Surrogate-model predictions (not calculations)

Task: estimate the ML-DFT (r2SCAN) result for CsMg4Te3F21 [Pm, No. 6].
Answer: hole mass 9.9 m0